Estimated by a model fitted to DFT

As on Si's site next to interstitial K in α-quartz SiO2 [P3221] was studied in surrogate HSE06, where its binding energy (positive if they attract) (As_Si(+1) + K_i(+1) → As_Si–K_i(+2)) equals -1.13 eV.
The complex formed by vanadium on a lattice site and a K interstitial defect in Si was studied in ML-estimated HSE06, where its binding energy of the complex for (vanadium_Si–K_i)^{+1} from vanadium_Si^{0} + K_i^{+1} (isolated defects minus complex) equals 0.29 eV.
Tungsten migration by the vacancy mechanism in SiC [P63mc] (4H, on C's site, paired with a vacancy of C, charge -1) was studied in estimated HSE06, where its rate-limiting migration barrier equals 4.16 eV.
Within ML-estimated HSE06, the Ga_O-O_Zr pair in monoclinic ZrO2 (remark: shallow levels aren't counted) is found to have a -2/-3 level relative to the VBM of 3.74 eV.
A Te_O substitution beside fluorine at an oxygen site in crystalline InGaZnO4, with Ga and Zn ordered in rows was studied in ML-estimated HSE06, where its neutral binding energy equals 0.3 eV.
Within estimated DFT-HSE06, a nickel interstitial adjacent to a vanadium interstitial in GaAs (remark: shallow levels aren't counted) is found to have a (2+/+) level relative to the valence band maximum of 0.33 eV.
A complex of a lithium atom occupying a gallium site and a nitrogen atom at an interstitial site in wurtzite GaN was studied in surrogate HSE06, where its binding energy associated with Li_Ga(0) + N_i(+1) → Li_Ga–N_i(+1) equals 3.47 eV.
Within ML-HSE06, a complex of As in place of one Ga atom and a Fe_Ga substitution in β-Ga2O3 is found to have an association energy for As_Ga(0) + Fe_Ga(0) → As_Ga–Fe_Ga(0) of 0.03 eV.
Within ML-HSE06, interstitial H next to a single Lu atom replacing Ge in quartz-type GeO2 is found to have a binding energy (attraction positive) for Lu_Ge(-1) + H_i(-1) → Lu_Ge–H_i(-2) of 0.16 eV.
N on O's site next to Sc on Hf's site in monoclinic HfO2 was studied in ML-HSE06 (remark: shallow levels aren't counted), where its transition level below conduction band (+4/+3) equals 4.94 eV.
B on the La sublattice immediately neighbouring a single N interstitial in rhombohedral perovskite LaAlO3 was studied in ML-HSE06 (remark: shallow levels aren't counted), where its ε(0/-1) − E_V equals 2.56 eV.
Within ML-HSE06, Ni on Ge's site next to Pd on Ge's site in germanium is found to have a complex binding energy for total charge -1 of 0.85 eV.
Migration of interstitial molybdenum in Al2O3 [R-3c] (corundum, charge +1) was studied in estimated r2SCAN, where its migration enthalpy equals 2.99 eV.
Within ML-predicted HSE06, the Cd_Zn-Cr_i complex in B4 ZnO (remark: shallow levels aren't counted) is found to have a +3/+2 thermodynamic level (from VBM) of 0.51 eV.
Within ML-estimated HSE06, interstitial N atoms in charge state +5 in tetragonal SrTiO3 is found to have a diffusion barrier of 1.53 eV.
Within surrogate r2SCAN, the 0 state of Ba(C) diffusing via V(C) in C (diamond-cubic) is found to have a migration barrier of 9.49 eV.
A complex of B on the Al site and Mn on the Al site in wurtzite AlN [P63mc] was studied in ML-estimated HSE06, where its energy gain upon B_Al(0) + Mn_Al(+2) → B_Al–Mn_Al(+2) equals 0.45 eV.
Se-site S with an adjacent Se vacancy [+2] in ZnSe (zinc-blende) was studied in estimated r2SCAN, where its hopping barrier for long-range diffusion equals 1.57 eV.
F on P's site next to Mg on In's site in zinc-blende InP was studied in ML-estimated HSE06 (remark: shallow levels aren't counted), where its transition level above valence band (0/-1) equals 1.24 eV.
Within ML-estimated r2SCAN, the +3 state of the interstitial Ga atom in Si3N4 [P63/m] (β-phase) is found to have a rate-limiting migration barrier of 0.09 eV.
Within ML-predicted HSE06, Cl on the O site paired with a O vacancy in the +3 charge state in Y2O3 (bixbyite) is found to have a migration barrier of 1.67 eV.